# Machine-learning estimates (not first-principles results)

* Na2 O6 Si1 U1 (space group #142): ML-r²SCAN predicted band gap 2.43 eV
* Nb3 Ni1 W3 (space group #187), (30-31)-oriented surface: ML-r²SCAN work function 4.11 eV
* N8 Sc7 Zr1 (space group #225), (100)-oriented surface: ML-r²SCAN work function 2.43 eV
* As2 Ga1 In1 (space group #115), tin on the arsenic site (Sn_{As}): ML-r²SCAN+rVV10 with HSE06 band edges (remark: further charges may be stable) transition level above valence band (0/-1) 0.19 eV